Predictions of a model fitted to DFT for known or invented materials

the GaLaO5Sr2(1 1 0) surface in Pbcm (from the bulk band edges) was studied in ML-r2SCAN meta-GGA, where its VBM depth below vacuum equals 4.63 eV. Within ML-r2SCAN and HSE06, AuCuF6 in P-1 is found to have a static dielectric constant of 7.2. Within ML-HSE06 hybrid DFT, the Na3OS3Sb(0 1 0) surface in Cmc2_1 (from the bulk band edges) is found to have a VBM depth below vacuum of 6.00 eV. crystalline V3WN4 on amorphous ZrO2 was studied in ML-r2SCAN meta-GGA (remark: a learned potential made the glass), where its W_sep (unrelaxed) equals 2.13 J/m². AuBiGa2Pt in P4/nmm was studied in ML-r2SCAN meta-GGA, where its plasma energy equals 5.62 eV. a film of Al (111) [Fm-3m] on BaSnO3 (100) [Pm-3m] was studied in ML-r2SCAN+rVV10 (remark: this method failed a lab check), where its work of interfacial separation equals 2.13 J/m². B2CLaPd2 in Pmc2_1 was studied in ML-r2SCAN, quasi-harmonic to first order, where its αV/3 at room temperature (r2SCAN) equals 8.8 ppm/°C. Vacancy-mediated O self-diffusion in CeHfO4 in Cmmm (ion charge: -2, path: the easiest) was studied in ML-r2SCAN on a learned potential's paths, where its migration barrier equals 0.72 eV. Within ML-r2SCAN+rVV10, amorphous Si85Hf15 oxide (remark: a learned potential made the glass) is found to have an E-modulus of 69 GPa. The (001) surface of KRb2Zn4AgO6 in P-1 was studied in ML-r2SCAN+rVV10, where its VBM depth below vacuum equals 2.85 eV. Within ML-r2SCAN+rVV10, Cu2GeNiP4 in I4/mmm is found to have a bulk modulus K of 126 GPa. Y2RhGe in P-4m2 was studied in ML-r2SCAN meta-GGA, where its plasma energy equals 3.42 eV. amorphous In23.9Si8.4Zn7.6O60.2 was studied in ML-r2SCAN+rVV10 (remark: a learned potential made the glass), where its mass per unit volume equals 5.74 g/cm3. R-3m Y2C(0001) on F-43m AlP(111)A was studied in ML-r2SCAN+rVV10 (remark: this method failed a lab check), where its work of interfacial separation equals 2.33 J/m². Cr2LuNaO8 in Fddd was studied in ML-r2SCAN and HSE06, where its clamped-ion dielectric permittivity ε(∞) equals 3.63. the Bi2NaO6Ta(1 0 0) surface in Pa-3 was studied in an ML model of the study of adsorption in HSE06 (starting from r2SCAN's structures), where its Ead of H using HSE06 equals 0.20 eV. Pd6Si4Sr in P-6m2 was studied in ML-r2SCAN meta-GGA, where its plasma energy equals 3.73 eV. Within ML-r2SCAN meta-GGA, the (110) surface of FePt4 in I4/m is found to have a γ_surf of 2.10 J/m². AlInO2 in R-3m was studied in ML-r2SCAN+rVV10, where its shear modulus μ equals 103 GPa. CsErAs2O7 in P21/c was studied in ML-r2SCAN meta-GGA (remark: 4f levels left out), where its estimated band gap equals 4.59 eV. Rb2NaLaBr6 in P-1 was studied in ML-r2SCAN+rVV10, where its hole eff. mass equals 5.4 m0. Within ML-r2SCAN+rVV10 with HSE06 band edges, the HfO2 (001) (baddeleyite type)–Ga (010) interface is found to have an n-SBH of 1.52 eV. BaEr2O5Pt in Pnma was studied in ML-PBE0, where its static dielectric constant equals 22.0. Within ML-r2SCAN meta-GGA, amorphous InGeTeSe (atomic ratio In:Ge:Te:Se = 5:18:30:47) (remark: a learned potential made the glass) is found to have a static dielectric constant ε0 of 14.9.